These calculated values have been blurred a little, so none is exact

[approximate HSE06] rock-salt MgO, substitutional N on the O site and the H_i defect side by side: energy lowering upon pairing, N_O(-1) + H_i(-1) → N_O–H_i(-2) = 0.01 eV
[approximate HSE06] 4H-SiC, 1NN complex of P substituting for C with B on the C sublattice: Fermi-level-dependent binding energy at mid-gap = 0.21 eV
[approximate HSE06] β-Ga2O3, one N atom in place of a host O atom and N on the O sublattice side by side: binding energy (attraction positive) for N_O(-1) + N_O(-1) → N_O–N_O(-2) = -0.33 eV
[approximate HSE06] monoclinic HfO2 (P21/c), C occupying one O site and interstitial F on neighbouring sites (remark: C_O–F_i(+5) can rearrange into a lower defect; C_O–F_i(+5) may not be converged; C_O–F_i can rearrange into a lower defect; the host may rearrange around C_O(+6); C_O(+6) may not be converged; F_i(+1) can rearrange into a lower defect; F_i can rearrange into a lower defect): Fermi-level-dependent binding energy at the host's own trapped hole's level = 0.23 eV
[approximate HSE06] wurtzite ZnO, N substituting for O and S at a site normally held by O side by side (remark: N_O–S_O can rearrange into a lower defect): binding energy when E_F lies at the conduction band's bottom = 0.33 eV
[approximate HSE06] tetragonal SrTiO3 (I4/mcm), V_O-V_O complex (remark: sensitive to the host's soft mode; the perfect host can distort, which the reference lacks; v_O–v_O(+4) may not be converged): E_B (neutral) = -0.59 eV
[approximate HSE06] low quartz (SiO2), vacant Si site directly beside the As-on-Si substitution (remark: As_Si–v_Si(+1) may not be converged): binding energy (positive if they attract) (Fermi level at the valence band's top) = 0.57 eV
[approximate HSE06] tungstenite (WS2) (P63/mmc), N at a site normally held by S as a nearest neighbour of an empty S lattice site: binding energy (positive if they attract) (N_S(0) + v_S(0) → N_S–v_S(0)) = 0.49 eV
[approximate HSE06] zircon, ZrSiO4, P on Si's site next to interstitial H: neutral-state association energy = 2.98 eV
[approximate HSE06] wurtzite GaN, first-neighbour pair formed by a single Zn atom replacing Ga and an interstitial F atom (remark: Zn_Ga–F_i can rearrange into a lower defect; F_i can rearrange into a lower defect): binding energy (positive if they attract) (Fermi level at the conduction band's bottom) = -0.19 eV
[approximate HSE06] zinc-blende ZnS, Na occupying one Zn site in the first coordination shell of Al on the Zn sublattice: binding energy (positive if they attract) (Fermi level at mid-gap) = 0.27 eV
[approximate HSE06] c-Si, nearest-neighbour configuration of a single Au atom replacing Si and a single Li interstitial: association energy for Au_Si(-1) + Li_i(+1) + 2 e⁻ → Au_Si–Li_i(-2) = 1.27 eV